{"formula": "Fm-3m HfN(100) on F-43m ZnS(110)", "xc": "ML-r²SCAN+rVV10", "remark": "this method failed a lab check", "work of separation [J/m²]": 1.2}
{"formula": "Ru2B3(10-12) on hexagonal BN(0001)", "xc": "ML-r²SCAN+rVV10", "remark": "this method failed a lab check", "work of separation [J/m²]": 0.5}
{"formula": "SrF2(111) on ZrMo2(111)", "xc": "ML-r²SCAN+rVV10", "remark": "this method failed a lab check", "work of separation [J/m²]": 1.1}
{"formula": "P63/mmc BaNiO3(10-10) on P4/nmm ZrSiS(001)", "xc": "ML-r²SCAN+rVV10", "remark": "this method failed a lab check", "work of separation [J/m²]": 0.4}